Machine-learning estimates, not calculations

Formula & System & Theory & Remark & Transition level above valence band (0/-1) [eV] \\
\hline
m-hafnium dioxide & In$_{\mathrm{Hf}}$–C$_{\mathrm{i}}$ & ML-HSE06 & shallow levels aren't counted & 3.39 \\